Rough figures, taken from calculations and perturbed at random.

With the approximate r²SCAN functional, the segregation energy from bulk Si0.5Ge0.5 for Mg substituting for Ge or Si at the interface between Si0.5Ge0.5 and the Ge(001) substrate (0.78×10¹⁴ per cm²) (remark: the alloy is an ordered stand-in) works out to -0.42 eV.
Note on the (Nb_Hf–S_O) defect complex in baddeleyite-type hafnium(IV) oxide (remark: a level of Nb_Hf–S_O may be missing): metastable ε(6+/5+) − E_v with approximate r²SCAN is 0.09 eV.
Approximate HSE06 | the (Hf_Ga–Zn_Ga) defect complex in beta-gallium sesquioxide | complex binding energy (isolated defects minus complex) for neutral defects | about 3.46 eV
In the approximate r²SCAN description of zirconium-vacancy-assisted migration of zirconium-site lanthanum in zirconium(IV) oxide (P42/nmc, tetragonal, tetragonal, q=-5) (remark: r2SCAN's barrier changed by -3.96 eV from the smaller supercell to the larger, so it may not be converged in the cell's size; With this defect the whole of the smaller supercell can distort from the tetragonal structure, and fall in r2SCAN by 1.0 eV; The lowest form's or the saddle's largest moves, in the smaller cell and then in HSE06, add up to over 0.8 Å, so HSE06's value is less sure), the max. E_TS over solute jumps is 2.3 eV.
The E_c(SnSe2) - E_c(Mo0.5W0.5Te2) obtained with approximate r²SCAN+rVV10 with HSE06 band edges for the 2D heterostructure SnSe2/Mo0.5W0.5Te2 (remark: unreliable, as it has next to no gap) is -1.17 eV.
For Sn in place of Ge or Si at the interface of Si0.75Ge0.25 on Si(001) (1.69×10¹⁴ per cm²) (remark: the alloy is an ordered stand-in), the approximate HSE06 segregation energy from bulk Si0.75Ge0.25 is 0.02 eV.
We report the approximate r²SCAN (Ansatz, relaxing) segregation energy per defect for a Σ7 twist (0001) grain boundary in Ru with its roomy atom taken out and its tight atom taken out as -1.0 eV.
We report the approximate r²SCAN segregation energy from bulk Si0.75Ge0.25 for Be in place of Ge or Si at the interface of Si on Si0.75Ge0.25(001) (1.66×10¹⁴ per cm²) (remark: the alloy is an ordered stand-in) as about -0.02 eV.
If approximate LDA (VASP, on a learned potential's structure) is used for a Σ13(510) grain boundary in molybdenum with sulfur occupying interstitial position 1 and oxygen occupying interstitial position 2, the resulting segregation energy per defect is about -2.08 eV.
Estimated migration barrier along [0 1 0] for Cl_i diffusion in aluminum(III) oxide (C2/m, monoclinic, θ-phase, q=+1) (approximate r²SCAN): 0.65 eV.
Next is La on Zr's site next to Sc on Hf's site in HfZrO4 (Pc, an ordered alloy) (remark: the host may rearrange around La_Zr–Sc_Hf(+2); the host may rearrange around La_Zr–Sc_Hf(+1)), where approximate r²SCAN puts the ε(2+/+) − E_v at about 0.16 eV.
The approximate HSE06 complex binding energy (isolated defects minus complex) for neutral defects for the (Ca_Ga–Ca_Ga) defect complex in wurtzite gallium mononitride is -0.2 eV.
Approximate HSE06 segregation energy from bulk GaAs for interfacial Be occupying Al or Ga lattice sites in the Al0.5Ga0.5As/GaAs(001) heterostructure (1.56×10¹⁴ per cm²): 0.03 eV.
With the approximate HSE06 functional, the partitioning energy (bulk In0.5Al0.5As minus bulk In0.5Ga0.5As) for the In0.5Al0.5As/In0.5Ga0.5As(001) heterostructure with an interfacial As atom replaced by Te (1.44×10¹⁴ per cm²) works out to 0.3 eV.
